Learned estimates of DFT results for real and hypothetical materials.

Formula, Symmetry, Method, Remark, Result
Sr2GaPO6, Fm-3m, ML-PBE0, -, electronic permittivity 3.57
Cs2AuAlBr6, C2, ML-r2SCAN+rVV10, -, energy of formation -1.41 eV per atom
PtSi/4H-SiC(0001) interface, -, ML-r2SCAN with HSE06 band edges, this method failed a lab check, electron barrier 1.83 eV
Sc4Nb5B6C12(101), P4/mbm, ML-r²SCAN, -, work function 3.70 eV
Pd(111)–α-In2Se3 monolayer (octahedral In down) interface, -, ML-r2SCAN+rVV10, -, unrelaxed work of separation 1.64 J/m²
Y2Rh3Ir2B4(001), Fmmm, ML-r²SCAN, -, surface energy 2.24 J/m²
Na2ZnGeS4(101), Pc, ML-r²SCAN, -, surface energy 0.32 J/m²
Sr2NiRuZn6, R-3m, "ML-r2SCAN, from the Fermi surface", -, mean plasma frequency 2.95 eV
V3Pd on CdTe(110), -, ML-r²SCAN, -, interface energy 1.05 J/m²
BeNiO3, R-3, "ML-r2SCAN, quasi-harmonic to first order", -, mean linear thermal expansion at 300 K by r2SCAN 5.5 10⁻⁶/K
"amorphous Se-As-Ge-Te (21 at.% As, 5 at.% Ge and 5 at.% Te, balance Se)", -, an ML model of a learned potential, -, density 4.25 g/cm³
"amorphous Te-Ge-Ga (31 at.% Ge and 27 at.% Ga, balance Te)", -, an ML model of a learned potential, -, density 5.11 g/cm³